Estimated by a model fitted to DFT

Al2O3 in C2/m, Pd_i migration, θ-phase, +1 charge state by ML-predicted r2SCAN meta-GGA => migration barrier 0.36 eV
Si, W_i migration, +1 charge state by surrogate HSE06 hybrid DFT => migration barrier 1.88 eV
HfZrO4 in Pc, Al migration by the interstitial mechanism, ordered ferroelectric, charge +1 by estimated r2SCAN meta-GGA => migration barrier 1.97 eV
GaAs, diffusion of gallium-site iron via gallium vacancies, -3 charge state by surrogate r2SCAN meta-GGA => migration barrier 1.96 eV
Sc2O3 in Ia-3, diffusion of scandium-site barium via scandium vacancies, bixbyite, -4 charge state by ML-r2SCAN meta-GGA => migration barrier 2.73 eV
Y3Al5O12 in Ia-3d, S migration by the interstitial mechanism, garnet, charge 0 by ML-HSE06 hybrid DFT => migration barrier 0.92 eV
GaSb in F-43m, Y migration by the vacancy mechanism, zinc-blende, on Ga's site, paired with a vacancy of Ga, charge -3 by estimated HSE06 hybrid DFT => migration barrier 2.14 eV
GaP, diffusion of gallium-site tungsten via gallium vacancies, neutral by ML-predicted r2SCAN meta-GGA => migration barrier 2.43 eV